Provenance: each value below was estimated by a machine-learned model emulating the named method, and none was calculated or measured. Some random noise has been added.

The predicted total binding energy for a cluster of one Si and two N substituted next to a vacancy in diamond-cubic germanium (remark: all defects neutral), using ML-predicted HSE06, is about 3.3 eV.
We consider an overlayer of Ag(111) on Ni$_{2}$B(112) (CuAl2 type) with 4.2 F atoms per square nanometre at the buried interface (remark: not checked against measurements), for which the ML-predicted r2SCAN work of separation after relaxation is 1.06 J m⁻².
Result for an interstitial Pt atom located at the Ge(100)/TiB$_{2}$ (AlB2 type) boundary (remark: an idealized interface), ML-predicted r2SCAN level, interfacial segregation energy (energy at the preferred interface site, taking the semiconductor interior as zero): -2.65 eV.
Within ML-predicted r2SCAN, the relaxed adhesion energy (work per area to split the interface, minimized over which surface keeps the impurity) for the TiN(001)-on-CaF$_{2}$(110) (fluorite type) interface carrying 1.2e15 Cr atoms per square centimetre (remark: not checked against measurements) comes to about 1.2 J m⁻².
With exchange and correlation described by ML-predicted HSE06, the defect-pair binding energy (all species neutral, positive for attraction) for the defect formed when a vacancy on the S sublattice captures an added Zn atom on top of the layer in 1L-WS$_{2}$ is 2.70 eV.
The ML-predicted HSE06 functional places the association energy (neutral defects, isolated defects minus complex) for C on O's site next to Ru on Zr's site in monoclinic ZrO2 (P21/c) at 3.04 eV.
Result for Na on Si's site next to interstitial Mo in diamond cubic Si (Fd-3m), ML-predicted HSE06 level, Eb (neutral pair from neutral constituents, positive = bound): about 2.35 eV.
